# A fitted model's guesses for known or invented materials (not simulated directly)

crystal, space group, functional, result
Cs2LiAsO4, Cmc2_1, ML-r2SCAN meta-GGA, high-frequency relative permittivity 2.74
Mg2Bi3(BF4)4F9, P3, ML-r2SCAN meta-GGA, high-frequency dielectric constant ε_∞ (r2SCAN) 2.29
CaMn9Fe16O38, P2/c, ML-HSE06 hybrid DFT, high-frequency relative permittivity 5.65
CdZn3Se4, P-43m, ML-r2SCAN meta-GGA, high-frequency relative permittivity 6.43
Lu2CaSe4, Fd-3m, ML-HSE06 hybrid DFT, high-frequency relative permittivity 5.14
In2WO6, C2/c, ML-r2SCAN meta-GGA, high-frequency relative permittivity 4.82
Li3La10Mn4Ru3S4O24, P2_1/c, ML-HSE06 hybrid DFT, high-frequency relative permittivity 5.62
ArVGa2Se6, P31c, ML-r2SCAN+rVV10 and PBEsol+U, high-frequency relative permittivity 10.0
Sr3Zr2O7, Cmcm, ML-HSE06 hybrid DFT, high-frequency relative permittivity 3.79
Zn2MgO4, P2_13, ML-HSE06 hybrid DFT, high-frequency relative permittivity 3.49
TiV2O7, Pa-3, ML-r2SCAN+U, high-frequency relative permittivity 4.73
MnPo, P6_3/mmc, ML-r2SCAN and r2SCAN+rVV10, high-frequency relative permittivity 13.2
ScGaHfO5, C2/m, ML-r2SCAN and HSE06, high-frequency relative permittivity 3.66
NaHgAlF6, P1, ML-r2SCAN meta-GGA, high-frequency dielectric constant ε_∞ (r2SCAN) 2.34
(C6H8N2)(C6I2F4), P-1, ML-r2SCAN meta-GGA, high-frequency dielectric constant ε_∞ (r2SCAN) 2.96
KTa5O13, P21/c, ML-r2SCAN meta-GGA, high-frequency relative permittivity 4.45
TlCrO2, Aem2, ML-r2SCAN meta-GGA, high-frequency relative permittivity 8.5
CaY2ZrTe4S4, P-1, ML-r2SCAN and r2SCAN+rVV10, high-frequency relative permittivity 9.5
CaHgAl2Br8, R-3, ML-r2SCAN and r2SCAN+rVV10, high-frequency relative permittivity 3.17
PbBe4HfO7, P6_3mc, ML-r2SCAN meta-GGA, high-frequency relative permittivity 4.22
Rb2NaFeF6, Fm-3m, ML-HSE06 hybrid DFT, high-frequency relative permittivity 2.15
ThV6Se6O2, P-1, ML-r2SCAN meta-GGA, high-frequency dielectric constant ε_∞ (r2SCAN) 10.4
La3ONSe2, C2/m, ML-HSE06 hybrid DFT, high-frequency relative permittivity 5.70
ZnSnTeO6, P321, ML-HSE06 hybrid DFT, high-frequency relative permittivity 3.84